About these data: all values are estimated by a machine-learned model of the named method and are neither calculated nor measured. Some random noise has been added.

The predicted neutral complex binding energy for an interstitial Nb atom with an extra Na atom between lattice sites as its nearest neighbour in germanium, using ML-estimated HSE06, is 0.9 eV.
For the dopant segregation energy (positive if the dopant prefers the semiconductor interior to every interface site) for the vanadium interstitial at the plane of contact between Lu and Si(001) (remark: an idealized interface), the ML-estimated r2SCAN value is about -1.95 eV.
For germanium with the Mn interstitial sitting right next to C at an interstitial site, ML-estimated HSE06 gives the association energy (energy released on pairing, with all species neutral) as 2.1 eV.
ML-estimated r2SCAN puts the relaxed work of adhesion for NiAl(110) in contact with VB(101) (CrB structure) across an interface containing a sheet density of 1.0e15 Ti atoms per cm² (remark: not checked against measurements) at 3.0 J/m².
The ML-estimated HSE06 value of the defect binding energy (pair and separate parts all uncharged, positive means bound) for the Hf-on-In substitution adjacent to substitutional Zr on the In site in InP (F-43m) is about 0.8 eV.
In the ML-estimated r2SCAN description of In substituting for Si sitting between the NbIr film and the SiGe(001) surface (remark: an idealized interface), the dopant segregation energy is -0.8 eV.
This section concerns the nearest-neighbour pair of a single B interstitial and P substituting for O in tetragonal SrTiO3, whose pair binding energy (neutral charge states, negative if unbound) in ML-estimated HSE06 is 3.6 eV.
Property: pair stabilization energy (energy saved by combining two neutral defects into a neutral complex); system: a defect pair in zinc-blende ZnS with a single Cr interstitial next to Cu at an interstitial site; ML-estimated HSE06 value: 0.57 eV.
Modelling X2 oxyorthosilicate-type Y2SiO5(-111) covered first with 5.3 atoms of B per square nanometre and then with Ni(001) (remark: this method failed a lab check: a work of adhesion's change between two substrates) with ML-estimated r2SCAN+rVV10, one finds that the relaxed adhesion energy (work per area to split the interface, minimized over which surface keeps the impurity) is 1.7 J/m2.
With ML-estimated HSE06, the binding energy (separated minus paired, all defects neutral) for the nearest-neighbour pair of the W-on-Ga substitution and an interstitial Mn atom in GaN (P63mc) is 0.96 eV.
